Estimated by a model fitted to DFT

{"formula": "Au(111) on BaF2(111) (fluorite structure)", "xc": "ML-estimated r2SCAN+rVV10", "remark": "this method failed a lab check: a work of adhesion's change between two substrates", "work of separation [J/m²]": 0.5}
{"formula": "Fe(110)/VSi-terminated V₃Si(001) (A15 structure)", "xc": "ML-estimated r2SCAN+rVV10", "remark": "this method has passed no lab check, and failed one on pairs that react", "work of separation [J/m²]": 4.7}
{"formula": "cubic Ir₃Ge₇(100)/cubic Li₃NbO₄(100)", "xc": "ML-estimated r2SCAN+rVV10", "remark": "this method failed a lab check: work of separation", "work of separation [J/m²]": 0.8}
{"formula": "Cmcm VB(010) on Fm-3m Pt(100)", "xc": "ML-estimated r2SCAN+rVV10", "work of separation [J/m²]": 5.7}
{"formula": "tetragonal TaNi₂(001)/cubic Lu₂Ti₂O₇(100)", "xc": "ML-estimated r2SCAN+rVV10", "remark": "this method failed a lab check: work of separation", "work of separation [J/m²]": 1.4}
{"formula": "trigonal Ag₂F(101̄0)/tetragonal Ir₃Si(001)", "xc": "ML-estimated r2SCAN+rVV10", "work of separation [J/m²]": 2.1}
{"formula": "cubic NdMg₂(110)/trigonal MgCl₂(0001)", "xc": "ML-estimated r2SCAN+rVV10", "remark": "this method failed a lab check: work of separation", "work of separation [J/m²]": 0.2}
{"formula": "cubic Nb(111)/cubic Bi₂Ir₂O₇(111)", "xc": "ML-estimated r2SCAN+rVV10", "work of separation [J/m²]": 4}